Machine-learned estimates follow: all values approximate what the named method would give, and none is a calculation or measurement. Some random noise has been added.

Applied to bulk hexagonal BN with the Ru_B substitutional defect sitting right next to the N vacancy, ML-estimated HSE06 gives the neutral complex binding energy as 4.50 eV.
Going by ML-estimated HSE06, the neutral-state binding energy for one Zr atom in place of a host Sr atom and an interstitial B atom on neighbouring sites in SrTiO3 should be about 1.15 eV.
The ML-estimated HSE06 pair stabilization energy (energy saved by combining two neutral defects into a neutral complex) for H substituting for S paired with P substituting for S at nearest-neighbour distance in bulk 2H-MoS2 is 0.9 eV.
For the binding energy (drop in energy from two distant neutral defects to one neutral pair) for monolayer MoS2 with Sn occupying one Mo site sitting right next to a single Zr adatom, the ML-estimated HSE06 value is about 2.2 eV.
Going by ML-estimated HSE06, the binding energy (separated minus paired, all defects neutral) for Ca at a site normally held by Hf in the first coordination shell of one Pd atom in an interstitial position in monoclinic HfO2 should be 5.3 eV.
ML-estimated HSE06 puts the defect-pair binding energy (all species neutral, positive for attraction) for the nearest-neighbour pair of a single Ag interstitial and one S atom in an interstitial position in ZrSiO4 (I41/amd) at 3.5 eV.
Property: neutral binding energy (referenced to the two isolated neutral defects, positive if pairing is favoured); system: the 1NN complex of one Br atom in place of a host P atom with an extra Pt atom between lattice sites in GaP; ML-estimated HSE06 value: 0.9 eV.
According to ML-estimated HSE06, the neutral-state binding energy for an extra Ta atom between lattice sites adjacent to one Si atom in place of a host O atom in La2O3 (P-3m1) equals 3.5 eV.
Here the binding energy (neutral pair relative to its separate neutral parts, positive if bound) for the nearest-neighbour pair of an interstitial S atom and one Fe atom in an interstitial position in ZnS (F-43m) is given by ML-estimated HSE06 as 2.2 eV.
